* cubic Gd4IrCd (#216): ML-DFT-r2SCAN K_0 61 GPa
* amorphous In69Al19Sn12 oxide: ML-r2SCAN+rVV10 (remark: a learned potential made the glass) ΔE_f -2.04 eV atom⁻¹
* bcc lanthanum, single chromium impurity atom: ML-DFT-r2SCAN solution enthalpy referenced to the pure solute element 0.94 eV
* tetragonal BaNbTe (#129): ML-DFT-r2SCAN free-carrier plasma frequency 2.57 eV
* rhombohedral FrAlInHF6 (#146): ML-DFT-r2SCAN formation enthalpy -2.93 eV atom⁻¹
* TaMoN contact to AlN (000-1): ML-DFT-r2SCAN interfacial energy σ 0.70 J m⁻²
* HfZn2 contact to InAlAs2 (001): ML-DFT-r2SCAN interfacial energy σ 0.34 J m⁻²
* hexagonal strontium orthostannate (#189), (11-20)-oriented surface: ML-r2SCAN+U VBM depth below vacuum 4.46 eV